Values estimated by a neural network for possibly hypothetical materials:

Cr₂TaNO₂ in Pmm2, orthorhombic
functional: ML-r2SCAN
formation enthalpy: -1.68 eV per atom

YRhPt₂ intermetallic in Cmcm, orthorhombic, (001) slab
functional: ML-r2SCAN
work function Φ: 4.30 eV

non-crystalline MgO/Ta₂O₅-doped SiO₂ (21.6 mol% MgO and 3.1 mol% Ta₂O₅)
functional: ML-r2SCAN
remark: a learned potential made the glass
estimated band gap including tail states: 4.16 eV

FrTaBr6 in C2/c
functional: ML-r2SCAN+rVV10
electron effective mass m*: 2.34 m_0

Nb₃Sc₂N₄ (niobium scandium nitride) in P3̄, trigonal
functional: ML-r2SCAN
bulk elastic modulus: 248 GPa

ScNiRhSi₃ (scandium nickel rhodium silicide) in I4/mmm, tetragonal
functional: ML-r2SCAN
formation enthalpy: -0.79 eV per atom

AgGe₄Te₅ in I4/mmm, tetragonal, (001) slab
functional: ML-r2SCAN
ΔE_H* (r2SCAN): 0.41 eV

Li4SrP2 in R-3m, Pd on Sr's site, in the growth that favours it most
functional: ML-r2SCAN with HSE06 band edges
remark: further charges may be stable
formation energy with the Fermi level at midgap: 2.21 eV

AlGaSb₂(110)–Zr₃Ga₂ interface
functional: ML-r2SCAN
interfacial energy γ: 0.45 J/m^2

NaLa7Ta7IO32 in P1
functional: ML-HSE06
estimated band gap: 4.32 eV

HgAs2S4 in Cmcm
functional: ML-r2SCAN
high-frequency dielectric constant ε∞ (r2SCAN): 14.7

W₅ReGe₁₂ (tungsten rhenium germanide) in P2/m, monoclinic
functional: ML-r2SCAN
bulk elastic modulus: 183 GPa

ThB₃As in Pm3̄m, cubic
functional: ML-r2SCAN+rVV10
formation enthalpy: -0.45 eV per atom

Na₂Sn₄O₉ (sodium tin oxide) in P3̄c1, trigonal
functional: ML-r2SCAN
bulk elastic modulus: 128 GPa

β-Al0.75Ga1.25O3/β-Al1.5In0.5O3 on β-Al0.25Ga1.75O3(010)
functional: an ML model of a dielectric-dependent hybrid + SOC
remark: this method failed a lab check
barrier height for holes going from β-Al₀.₇₅Ga₁.₂₅O₃ to β-Al₁.₅In₀.₅O₃: 0.26 eV

Cr in Im3̄m, cubic, dilute Al solute
functional: ML-r2SCAN
dissolution energy from the elemental solute: -0.40 eV

Li₃AcBr₆ (lithium actinium bromide) in P1̄, triclinic
functional: ML-r2SCAN+rVV10
G: 9.3 GPa

Fm-3m CsF(100) on I-42d AgAlSe2(101)
functional: ML-r2SCAN+rVV10 with HSE06 band edges
barrier height for holes going from CsF to AgAlSe₂: -1.68 eV

TiAlN₂(001) [rock salt (100)] deposited on BiOCl(001)
functional: ML-r2SCAN+rVV10 with HSE06 band edges
remark: this method failed a lab check
electron injection barrier: -0.48 eV

GaBa₃O₃F₃ in Pnma, orthorhombic
functional: ML-r2SCAN+rVV10
electron effective mass m*: 0.53 m_0

H37C30S2N9 in R3
functional: ML-r2SCAN+rVV10
hole mass: 17.2 m_0

interface between a-Hf₀.₈Nb₀.₂O₂.₁ and InAs
functional: ML-r2SCAN with hybrid band edges
remark: a learned potential made the glass; this method failed a lab check
conduction-edge offset (Hf₀.₈Nb₀.₂O₂.₁ relative to InAs): 2.78 eV

non-crystalline Al₂O₃-WO₃-Bi₂O₃ (39.7 mol% Al₂O₃ and 19 mol% Bi₂O₃, balance WO₃)
functional: ML-r2SCAN
remark: a learned potential made the glass
static dielectric constant ε0: 12.0

BaNiTiTe₃ (barium nickel titanium telluride) in C2/m, monoclinic
functional: ML-HSE06
estimated band gap: 0.21 eV